formula & space group & case & functional & remark & E_form at the VBM (q = -1) [eV] \\
\hline
Na3SbO3 & I-43m & point defect Ga_Sb, at the chemical potential limit most favorable to the defect & ML-r2SCAN with HSE06 band edges & further charges may be stable & 4.81 \\
CsZn2BO3Cl2 & R32 & point defect V_Cs, at the chemical potential limit most favorable to the defect & ML-r2SCAN with HSE06 band edges & further charges may be stable & 3.30 \\
Ga3LiAs2Se2 & P-4m2 & point defect Zn_Ga, at the chemical potential limit most favorable to the defect & ML-r2SCAN with HSE06 band edges & further charges may be stable & 1.06 \\
SrZn3S4 & P-43m & Fe on Zn's site, in the growth that favours it most & ML-r2SCAN with HSE06 band edges & further charges may be stable & 2.88 \\
FeSi8Ge2P4 & P1 & point defect Eu_Ge, at the chemical potential limit most favorable to the defect & ML-r2SCAN+rVV10 with HSE06 band edges & further charges may be stable & 3.58 \\
Pb5Ge4HfO15 & Cm & point defect F_O, at the chemical potential limit most favorable to the defect & ML-r2SCAN with HSE06 band edges & further charges may be stable & 4.40 \\
barium lanthanum zinc oxide (BaLa2ZnO5) & I4/mcm & point defect Zr_La, at the chemical potential limit most favorable to the defect & ML-r2SCAN with HSE06 band edges & further charges may be stable & 7.24 \\
ordered ZnSe0.875Te0.125 & F-43m & point defect I_Te, at the chemical potential limit most favorable to the defect & ML-r2SCAN with HSE06 band edges & further charges may be stable & 3.99 \\
strontium tin sulfide (Sr2SnS5) & P2_12_12 & point defect H_i, at the chemical potential limit most favorable to the defect & ML-r2SCAN+rVV10 with HSE06 band edges & further charges may be stable & 2.87 \\
barium hafnium selenide (Ba3HfSe5) & P-1 & point defect La_Ba, at the chemical potential limit most favorable to the defect & ML-r2SCAN with HSE06 band edges & further charges may be stable & 2.99 \\
α-Mg2GeO4 & - & point defect B_Mg, at the chemical potential limit most favorable to the defect & ML-r2SCAN with HSE06 band edges & further charges may be stable & 7.92 \\
CdBeSi2P4 & I-4 & point defect Zn_Be, at the chemical potential limit most favorable to the defect & ML-r2SCAN with HSE06 band edges & further charges may be stable & 2.71 \\
Cd2Si2Sb3P & C2 & point defect V_Si, at the chemical potential limit most favorable to the defect & ML-r2SCAN with HSE06 band edges & further charges may be stable & 2.42 \\
CaGd2BeAl2Si2O12 & I41/acd & Si on O's site, in the growth that favours it most & ML-r2SCAN with HSE06 band edges & further charges may be stable & 10.41 \\
TiCoTeO6 & P312 & point defect Al_Ti, at the chemical potential limit most favorable to the defect & ML-r2SCAN with HSE06 band edges & further charges may be stable & 2.21 \\
zinc-blende AlN & - & point defect Si_N, at the chemical potential limit most favorable to the defect & ML-r2SCAN with HSE06 band edges & further charges may be stable & 9.36 \\
strontium calcium phosphide (SrCa4P8) & C2/m & point defect C_P, at the chemical potential limit most favorable to the defect & ML-r2SCAN with HSE06 band edges & further charges may be stable & 3.88 \\
Sr3BeSiTe5S & I4/mmm & Te vacancy, in the growth that favours it most & ML-r2SCAN with HSE06 band edges & further charges may be stable & 2.88 \\
strontium magnesium copper arsenide (Sr3Mg2Cu2As4) & P-3m1 & point defect Li_Sr, at the chemical potential limit most favorable to the defect & ML-r2SCAN with HSE06 band edges & further charges may be stable & 0.58 \\
Ga2BaGe2O8 & P2_1/c & vanadium at the Ga position, at the chemical potential limit most favorable to the defect & ML-r2SCAN with HSE06 band edges & further charges may be stable & 5.93 \\
aluminum selenide (Al2Se3) & Cc & point defect Zr_Al, at the chemical potential limit most favorable to the defect & ML-r2SCAN with HSE06 band edges & further charges may be stable & 4.20 \\
InGeS3 & P-31m & point defect F_S, at the chemical potential limit most favorable to the defect & ML-r2SCAN+rVV10 with HSE06 band edges & further charges may be stable & 2.73 \\
BaSrTl2Te2F2 & P4mm & La on Sr's site, in the growth that favours it most & ML-r2SCAN with HSE06 band edges & further charges may be stable & 3.00 \\
Pb3ZrTi2O9 & Pmm2 & interstitial H, in the growth that favours it most & ML-r2SCAN with HSE06 band edges & further charges may be stable & 4.83 \\
CaSiB2O6 & R-3 & point defect Ir_B, at the chemical potential limit most favorable to the defect & ML-r2SCAN with HSE06 band edges & further charges may be stable & 8.02 \\
ordered Hg0.25Cd0.75Te & P-43m & point defect Se_Te, at the chemical potential limit most favorable to the defect & ML-r2SCAN+rVV10 with HSE06 band edges & further charges may be stable & 2.06 \\
LiAlS2 & I-42d & F on S's site, in the growth that favours it most & ML-r2SCAN with HSE06 band edges & further charges may be stable & 5.55 \\
strontium yttrium oxide (SrY2O4) & C2/m & point defect Rh_Y, at the chemical potential limit most favorable to the defect & ML-r2SCAN+rVV10 with HSE06 band edges & further charges may be stable & 4.51 \\
barium scandium strontium oxide (BaSc2SrO5) & I4/mcm & point defect Li_Sr, at the chemical potential limit most favorable to the defect & ML-r2SCAN with HSE06 band edges & further charges may be stable & 2.82 \\
calcium titanium oxide (Ca2Ti3O8) & P6_3mc & point defect La_Ca, at the chemical potential limit most favorable to the defect & ML-r2SCAN with HSE06 band edges & further charges may be stable & 5.00 \\
titanium tin oxide (TiSn2O4) & P4_2/mbc & point defect H_i, at the chemical potential limit most favorable to the defect & ML-r2SCAN with HSE06 band edges & further charges may be stable & 3.20 \\
Ca2OF2 & I4/mmm & point defect N_O, at the chemical potential limit most favorable to the defect & ML-r2SCAN with HSE06 band edges & further charges may be stable & 4.56 \\